Estimated by a model fitted to DFT

formula  space group  case  functional  result
monoclinic ZrO2  P21/c  substitutional Zn on the Zr sublattice beside Ti on the Zr site  estimated HSE06  complex binding energy for total charge -3 -0.22 eV
diamond cubic Si  Fd-3m  Se on Si's site next to interstitial vanadium (V, which isn't a vacancy)  ML-predicted DFT-HSE06  binding energy (positive if they attract) (Se_Si(0) + vanadium_i(+1) → Se_Si–vanadium_i(+1)) 1.23 eV
wurtzite GaN  -  Lu on the Ga sublattice as a nearest neighbour of B occupying one Ga site  ML-predicted HSE06  binding energy for all-neutral constituents 0.3 eV
In0.5Ga0.5As, with In and Ga in alternate (001) planes (the real alloy is mostly random)  -  Mn interstitial and one P atom in place of a host Ga atom side by side  ML-estimated HSE06  pair binding energy at total charge 0 0.73 eV
β-Ga2O3  -  Mo_Ga-V_O complex  estimated HSE06  binding energy, neutral complex from neutral partners 0.4 eV
monoclinic HfO2  -  nearest-neighbor pair of a V_O vacancy and a Mn_Hf substitution  ML-HSE06  pair binding energy at total charge -3 0.82 eV
4H-SiC  P63mc  Cu_i interstitial beside substitutional Ag on the C sublattice  surrogate HSE06  binding energy (positive if they attract) (Ag_C(-1) + Cu_i(+1) → Ag_C–Cu_i(0)) 1.43 eV
germanium  -  complex of zinc in place of one germanium atom and zinc substituting for germanium  ML-predicted HSE06  defect-pair binding energy for Zn_Ge(-2) + Zn_Ge(-2) + 2 h⁺ → Zn_Ge–Zn_Ge(-2) -0.26 eV
Hf0.5Zr0.5O2 in hafnia's polar orthorhombic form, with Hf and Zr in alternate (001) planes  -  Mg-on-Zr substitution adjacent to an extra Fe atom between lattice sites  ML-HSE06  binding energy (positive if they attract) (Fermi level at the host's own trapped hole's level) 0.47 eV
zinc-blende SiGe  F-43m  interstitial K paired with an interstitial Mn atom at nearest-neighbour distance, an ordered alloy  surrogate HSE06  binding energy for K_i(+1) + Mn_i(+1) → K_i–Mn_i(+2) 0.01 eV
C-type Sc2O3  -  substitutional Hf on the Sc site adjacent to a single Hf atom replacing Sc  estimated HSE06  binding energy of the neutral pair 0.64 eV
diamond  -  Cl_C-C_i complex  ML-HSE06  complex binding energy with E_F at the valence band's top 1.4 eV
zinc-blende InP  F-43m  Re-on-In substitution in the first coordination shell of Al occupying one In site  ML-estimated HSE06  binding energy associated with Al_In(0) + Re_In(0) → Al_In–Re_In(0) -0.03 eV
α-quartz SiO2  -  nearest-neighbor pair of Y substituting for Si and substitutional Hf on the Si sublattice  surrogate HSE06  binding energy (positive if they attract) (Hf_Si(0) + Y_Si(+1) → Hf_Si–Y_Si(+1)) 0.75 eV
zinc-blende CdTe  F-43m  complex of F in place of one Te atom and Mg on the Cd site  surrogate HSE06  pair binding energy for a Fermi level at mid-gap 0.34 eV
zinc-blende GaAs  -  N at a site normally held by As directly beside substitutional Ta on the Ga site  estimated HSE06  energy gain upon N_As(0) + Ta_Ga(+1) → N_As–Ta_Ga(+1) 0.21 eV
wurtzite ZnO  P63mc  nearest-neighbor pair of a Mn_i interstitial and substitutional Mg on the Zn sublattice  ML-HSE06  binding energy, neutral complex from neutral partners 0.04 eV
BN  F-43m  Cu_i defect with substitutional Zr on the B site as its nearest neighbour  surrogate HSE06  pair binding energy at total charge +3 -0.89 eV
zinc-blende ZnTe  -  Ca_Zn-Fe_i complex  estimated HSE06  binding energy (positive if they attract) (Fermi level at mid-gap) 0.16 eV
Si2N2O  Cmc21  interstitial Fe next to interstitial vanadium (V, which isn't a vacancy)  surrogate hybrid DFT (HSE06)  binding energy (positive if they attract) (between neutral defects) 1.05 eV
rutile SnO2  P42/mnm  single Al atom replacing Sn next to the Fe interstitial  ML-estimated HSE06  binding energy (positive if they attract) (Fermi level at mid-gap) 1.62 eV